BiO6SbSr2 in R-3m was studied in ML-r2SCAN+U and HSE06, where its static permittivity equals 32.2. The (01-12) surface of ScNb2Fe9 in R-3m was studied in ML-RPBE, where its work function equals 3.99 eV. Within ML-r2SCAN, B4Nb3Zr in Pmm2 is found to have an energy of formation of -0.82 eV per atom. the AgPtTe4 (012) surface in P2/m was studied in ML-r2SCAN+rVV10, where its work function equals 4.94 eV. Within ML-r2SCAN+rVV10, Al2Si4O11 in P-1 is found to have a mean lattice thermal conductivity with one isotope of each element at 300 K by the Boltzmann equation in r2SCAN of 8.2 W/(m K). BiCa4S10Sb3Sr12 in R3m was studied in ML-HSE06, where its predicted band gap equals 1.16 eV. Fe2NdSi2 in I4/mmm was studied in ML-r2SCAN, where its plasma frequency equals 3.72 eV. Within ML-r2SCAN, the La5SSb4 (10-14) surface in R-3m is found to have a surface energy of 0.54 J/m². Ba4O11Ti4 in P4/mmm was studied in ML-r2SCAN+U, where its predicted band gap equals 0.00 eV. Ga2HfTb2 in P-1 was studied in ML-r2SCAN, where its energy of formation equals -0.55 eV per atom. ScCa3Si4 in Pmm2 was studied in ML-PBEsol, where its resistivity at 300 K equals 38.2 μΩ cm. Hf3Ta4In4PtO24 in Cmmm was studied in ML-r2SCAN+rVV10, where its predicted band gap equals 2.17 eV.